Estimates from a network trained on simulations for known or invented materials (not calculations)

ML-r2SCAN run on Ge3Pd2O6 (space group C2/c) finished: clamped-ion dielectric permittivity ε(∞) = 4.92
ML-r2SCAN run on Ra2ScAmO6 (space group Fm-3m) finished: clamped-ion dielectric permittivity ε(∞) = 5.15
ML-r2SCAN run on AlCd2AgS4 (space group I-4) finished: electronic dielectric permittivity εel (r2SCAN meta-GGA) = 5.40
ML-r²SCANh run on Mg2TeS (space group Pna2_1) finished: clamped-ion dielectric permittivity ε(∞) = 4.39